Cr2IrTe6 (space group C2/m), (20-1) surface by ML-r²SCAN+rVV10 → workfunction 5.15 eV
(121)-oriented tetragonal BaTa5O8 surface (space group #83) by ML-DFT (r2SCAN) → workfunction 3.15 eV